Surrogate-model predictions

formula  symmetry  system  method  result
wurtzite GaN  P63mc  Ca on Ga's site next to Mo on Ga's site  ML-predicted HSE06  energy lowering upon pairing, Ca_Ga(-1) + Mo_Ga(+2) → Ca_Ga–Mo_Ga(+1) 1.12 eV
3C-SiC  -  N_C substitution beside Cl at a C site  ML-estimated HSE06  binding energy (attraction positive) for Cl_C(+1) + N_C(+1) + 2 e⁻ → Cl_C–N_C(0) 0.19 eV
ferroelectric orthorhombic HfO2  -  single La atom replacing Hf directly beside the Mn interstitial  ML-HSE06  equilibrium binding energy at mid-gap 0.49 eV
hafnon, HfSiO4  -  complex of the Ag-on-Si substitution and substitutional Re on the Hf site at nearest-neighbour separation  ML-predicted HSE06  binding energy for all-neutral constituents 5.59 eV